Estimated by a model fitted to DFT

Cu3Au(111) deposited on LuMg(100) was studied in estimated r2SCAN+rVV10, where its work per unit area to separate the interface into two free surfaces equals 3.28 J/m2.